Surrogate-model predictions

* Al(100) deposited on NbTe4(110): ML-r2SCAN+rVV10 ideal work of separation (W_sep) 0.74 J/m^2
* NbB(010) deposited on HfO2(001) [Pbca]: ML-r2SCAN+rVV10 (remark: this method failed a lab check: work of separation) ideal work of separation (W_sep) 2.53 J/m^2
* P4/mmm CoPt(100) on Cmcm Pd3S(110): ML-r2SCAN+rVV10 ideal work of separation (W_sep) 3.76 J/m^2
* I4/mmm Gd2BiO2(101) on Fm-3m K2O(111): ML-r2SCAN+rVV10 (remark: this method failed a lab check: work of separation) ideal work of separation (W_sep) 1.25 J/m^2
* NbO(100) deposited on PtSb(10-10): ML-r2SCAN+rVV10 ideal work of separation (W_sep) 2.13 J/m^2
* Mo3B2(100) deposited on Au(111): ML-r2SCAN+rVV10 ideal work of separation (W_sep) 3.23 J/m^2
* NiS(11-20) deposited on YB12(100): ML-r2SCAN+rVV10 ideal work of separation (W_sep) 2.16 J/m^2
* Bi2OS2(001) deposited on BaCO3(101): ML-r2SCAN+rVV10 ideal work of separation (W_sep) 0.33 J/m^2
* I4/mcm Ta2Ni(110) on Fm-3m Ag(110): ML-r2SCAN+rVV10 ideal work of separation (W_sep) 3.45 J/m^2
* WB(001) deposited on MgAu(111): ML-r2SCAN+rVV10 ideal work of separation (W_sep) 2.4 J/m^2
* Al(111) deposited on cubic CuI(110): ML-r2SCAN+rVV10 (remark: this method failed a lab check: work of separation) ideal work of separation (W_sep) 0.7 J/m^2
* TiAl(001) deposited on HoRh(100): ML-r2SCAN+rVV10 ideal work of separation (W_sep) 4.72 J/m^2
* Nb4N5(001) deposited on SmRh(100): ML-r2SCAN+rVV10 ideal work of separation (W_sep) 3.4 J/m^2
* Ni3Sn4(20-1) deposited on Ta2Se3(10-1): ML-r2SCAN+rVV10 ideal work of separation (W_sep) 0.69 J/m^2
* Ti3Al(0001) deposited on Zr3Al3C5(0001): ML-r2SCAN+rVV10 ideal work of separation (W_sep) 3.11 J/m^2
* Rh(001)/Cu2O(111) (cuprite structure): ML-r2SCAN+rVV10 (remark: this method failed a lab check: a work of adhesion's change between two substrates) separation work 2.62 J/m^2